Surrogate-model predictions

K2SO4(100) [Pnma] on top of La4Ti3O12(0001) [R-3] by ML-predicted r2SCAN+rVV10 -> work of separation (WoS) 0.9 J m-2
Fm-3m Pd(110) on I4/mmm WSi2(001) by ML-predicted r2SCAN+rVV10 -> work of separation (WoS) 4.7 J m-2
Ba3SnO(111) [Pm-3m] on top of GaAs(111)A [F-43m] by ML-predicted r2SCAN+rVV10 (remark: this method failed a lab check: work of separation) -> work of separation (WoS) 1.7 J m-2
Cu(100) [Fm-3m] on top of HoN(100) [Fm-3m] by ML-predicted r2SCAN+rVV10 (remark: this method failed a lab check: work of separation) -> work of separation (WoS) 1.8 J m-2
Pb(100) [Fm-3m] on top of Ar(111) [Fm-3m] by ML-predicted r2SCAN+rVV10 (remark: this method failed a lab check: work of separation) -> work of separation (WoS) 0.2 J m-2
P6/mmm ScB2(11-20) on Fd-3m LaRh2(100) by ML-predicted r2SCAN+rVV10 -> work of separation (WoS) 4 J m-2
PdGa(100) [P213] on top of Cs2P3(001) [Fmmm] by ML-predicted r2SCAN+rVV10 (remark: this method failed a lab check: work of separation) -> work of separation (WoS) 0.4 J m-2
TiSe2(0001) [P-3m1] on top of Na2HgO2(110) [I4/mmm] by ML-predicted r2SCAN+rVV10 (remark: this method failed a lab check: work of separation) -> work of separation (WoS) 0.3 J m-2
CdS(110) [F-43m] on top of KMgF3(100) [Pm-3m] by ML-predicted r2SCAN+rVV10 -> work of separation (WoS) 0.4 J m-2
I41/a BaMoO4(112) on Fm-3m SrO(100) by ML-predicted r2SCAN+rVV10 -> work of separation (WoS) 0.5 J m-2
SrGa4(112) [I4/mmm] on top of Cu2GeTe3(010) [Imm2] by ML-predicted r2SCAN+rVV10 -> work of separation (WoS) 0.9 J m-2
NiAl(110) on ZnF2(100) (rutile structure) by ML-predicted r2SCAN+rVV10 (remark: this method has passed no lab check, and failed one on pairs that react) -> interfacial cleavage energy 0.8 J m-2
I41/amd SrCu2O2(100) on R-3m B6O(01-12) by ML-predicted r2SCAN+rVV10 -> work of separation (WoS) 2.4 J m-2
V(100) [Im-3m] on top of As2Te3(001) [C2/m] by ML-predicted r2SCAN+rVV10 (remark: this method failed a lab check: work of separation) -> work of separation (WoS) 3.5 J m-2
KI(100) [Fm-3m] on top of CdS(110) [F-43m] by ML-predicted r2SCAN+rVV10 -> work of separation (WoS) 0.3 J m-2
CrB(111) [Cmcm] on top of CeO2(111) [Fm-3m] by ML-predicted r2SCAN+rVV10 (remark: this method failed a lab check: work of separation) -> work of separation (WoS) 1.9 J m-2
P63/mmc Hf3Al3C5(0001) on Fd-3m LiZn(111) by ML-predicted r2SCAN+rVV10 -> work of separation (WoS) 1.9 J m-2
Sc2C(0001) [P-3m1] on top of SrGa4(103) [I4/mmm] by ML-predicted r2SCAN+rVV10 -> work of separation (WoS) 2.2 J m-2
ThN(100) [Fm-3m] on top of CaZnF4(001) [I41/a] by ML-predicted r2SCAN+rVV10 (remark: this method failed a lab check: work of separation) -> work of separation (WoS) 1.5 J m-2
Au(100) [Fm-3m] on top of Ti3O(10-10) [P-31c] by ML-predicted r2SCAN+rVV10 -> work of separation (WoS) 3.7 J m-2
HfGe2(021) [Cmcm] on top of VP(10-10) [P63/mmc] by ML-predicted r2SCAN+rVV10 -> work of separation (WoS) 1.9 J m-2
Pt(111) [Fm-3m] on top of PtGe2(110) [Pnnm] by ML-predicted r2SCAN+rVV10 -> work of separation (WoS) 3.3 J m-2
Au(001) on a Ti-terminated Ti3AlC2(0001) substrate by ML-predicted r2SCAN+rVV10 (remark: this method has passed no lab check, and failed one on pairs that react) -> interfacial cleavage energy 4.3 J m-2
Pm-3m ScPd3(100) on Pm-3m TbHg(100) by ML-predicted r2SCAN+rVV10 -> work of separation (WoS) 3.4 J m-2